Machine-learning estimates, not calculations

We ran ML-r²SCAN on interstitial vanadium diffusion in cubic Cu2O [#224] (cuprite, q=+5) and found that its migration barrier is 1.13 eV.

We ran estimated r²SCAN on interstitial manganese (Mn(i)) diffusion in cubic CdTe [#216] (zinc-blende, q=0) and found that its migration barrier is 0.43 eV.

When P migration by the interstitial mechanism in Al2O3 [C2/m] (θ-phase, charge +3) is calculated with ML-r²SCAN, the migration barrier is 1.85 eV.

We ran ML-predicted r²SCAN on interstitial nickel (Ni(i)) diffusion in tetragonal ZrO2 [#137] (tetragonal, q=+3) and found that its migration barrier is 2.46 eV.

We ran ML-estimated r²SCAN on interstitial oxygen (O(i)) diffusion in hexagonal GaN [#186] (wurtzite, q=+2) and found that its migration barrier is 1.92 eV.

We ran ML-r²SCAN on vacancy-mediated phosphorus diffusion on the tantalum sublattice in cubic Ta [#229] (bcc) and found that its migration barrier is 1.06 eV.

When Mn migration by the interstitial mechanism in SiGe [F-43m] (ordered zinc-blende, charge +3) is calculated with surrogate r²SCAN, the migration barrier is 0.85 eV.

We ran surrogate r²SCAN on Br migration by the vacancy mechanism in MgO [Fm-3m] (rock-salt, on O's site, paired with a vacancy of O, charge +1) and found that its migration barrier is 4.53 eV.

We ran surrogate HSE on interstitial tungsten (W(i)) diffusion in tetragonal TiO2 [#136] (rutile, q=+4) and found that its migration barrier is 1.74 eV.

We ran surrogate r²SCAN on As migration by the vacancy mechanism in SiC [P63mc] (4H, on C's site, paired with a vacancy of C, charge -2) and found that its migration barrier is 3.53 eV.

When Co migration by the interstitial mechanism in C [Fd-3m] (diamond-cubic, charge +3) is calculated with ML-r²SCAN, the migration barrier is 2.92 eV.

We ran estimated r²SCAN on B migration by the interstitial mechanism in YF3 [Pnma] (orthorhombic, charge -1) and found that its migration barrier is 1.05 eV.

We ran ML-HSE on interstitial molybdenum (Mo(i)) diffusion in cubic InP [#216] (zinc-blende, q=+1) and found that its migration barrier is 1.09 eV.

We ran estimated HSE on interstitial tin (Sn(i)) diffusion in tetragonal ordered In0.5Ga0.5As [#115] (ordered zinc-blende, q=+1) and found that its migration barrier is 0.77 eV.

When interstitial beryllium (Be(i)) diffusion in hexagonal WSe2 [#194] (bulk 2H, q=0) is calculated with ML-estimated r²SCAN, the migration barrier is 1.11 eV.

We ran surrogate r²SCAN on W migration by the interstitial mechanism in HfO2 [P21/c] (monoclinic, charge +6) and found that its migration barrier is 2.4 eV.

We ran ML-predicted r²SCAN on vacancy-mediated carbon diffusion on the lanthanum sublattice in trigonal La2O3 [#164] (hexagonal, q=-2) and found that its migration barrier is 1.91 eV.

We ran ML-r²SCAN on vacancy-mediated antimony diffusion on the nitrogen sublattice in cubic TiN [#225] (rock-salt) and found that its migration barrier is 3.91 eV.

We ran ML-predicted HSE on interstitial arsenic (As(i)) diffusion in cubic Al5Y3O12 [#230] (garnet, q=+5) and found that its migration barrier is 1.69 eV.

We ran surrogate r²SCAN on vacancy-mediated silicon diffusion on the gallium sublattice in cubic GaP [#216] (zinc-blende, q=-2) and found that its migration barrier is 2.57 eV.

We ran surrogate r²SCAN on interstitial chromium (Cr(i)) diffusion in hexagonal AlN [#186] (wurtzite, q=+1) and found that its migration barrier is 2.04 eV.

We ran ML-r²SCAN on interstitial iron (Fe(i)) diffusion in rhombohedral YOF [#166] (rhombohedral, q=0) and found that its migration barrier is 1.63 eV.

We ran ML-estimated r²SCAN on vacancy-mediated tungsten diffusion on the silicon sublattice in cubic Si [#227] (diamond-cubic, q=+1) and found that its migration barrier is 1.97 eV.

When Mo migration by the vacancy mechanism in TaN [P-6m2] (WC-type, on N's site, paired with a vacancy of N) is calculated with surrogate r²SCAN, the migration barrier is 4.84 eV.